{"formula": "F-43m ScPdSb(100) on Ibam Ba2ZnAs2(110)", "xc": "ML-r²SCAN+rVV10", "remark": "this method failed a lab check", "W_sep [J m-2]": 0.96}
{"formula": "Pca21 HfO2(110) on I-42d CuInS2(110)", "xc": "ML-r²SCAN+rVV10", "remark": "this method failed a lab check", "W_sep [J m-2]": 1.29}
{"formula": "P-4m2 InGaAs2(001) [zincblende (100)] on P63/mmc LaSeF(10-12), fit 2", "xc": "ML-r²SCAN+rVV10", "remark": "this method failed a lab check", "W_sep [J m-2]": 0.88}
{"formula": "MoO3 (100) [Pnma] covered by CdAs2O6 (10-10) [P-31m]", "xc": "ML-r²SCAN+rVV10", "remark": "this method failed a lab check", "W_sep [J m-2]": 0.24}
{"formula": "Ge (110) [Fd-3m] covered by PrSF (001) [P4/nmm]", "xc": "ML-r²SCAN+rVV10", "remark": "this method failed a lab check", "W_sep [J m-2]": 0.82}
{"formula": "Cu (111) [Fm-3m] covered by BaTiO3 (100) [P4mm]", "xc": "ML-r²SCAN+rVV10", "remark": "this method failed a lab check", "W_sep [J m-2]": 1.38}
{"formula": "HfO2 (010) [Pbca] covered by InSbS3 (001) [Pnma]", "xc": "ML-r²SCAN+rVV10", "remark": "this method failed a lab check", "W_sep [J m-2]": 0.66}
{"formula": "BaSnO3 (100) [Pm-3m] covered by La2BiO2 (101) [I4/mmm], coincidence cell 3", "xc": "ML-r²SCAN+rVV10", "remark": "this method failed a lab check", "W_sep [J m-2]": 2.00}
{"formula": "Fd-3m ZnAl2S4(110) on P-3m1 Mg3Sb2(0001)", "xc": "ML-r²SCAN+rVV10", "remark": "this method failed a lab check", "W_sep [J m-2]": 0.69}
{"formula": "TlInSe2 (100) [I4/mcm] covered by Al (100) [Fm-3m], coincidence cell 3", "xc": "ML-r²SCAN+rVV10", "remark": "this method failed a lab check", "W_sep [J m-2]": 0.50}
{"formula": "CoAl (110) [Pm-3m] covered by Mo3B2 (110) [P4/mbm]", "xc": "ML-r²SCAN+rVV10", "remark": "this method failed a lab check", "W_sep [J m-2]": 4.68}
{"formula": "ZnGa2O4 (100) [Fd-3m] covered by SnTe (110) [Fm-3m]", "xc": "ML-r²SCAN+rVV10", "remark": "this method failed a lab check", "W_sep [J m-2]": 1.11}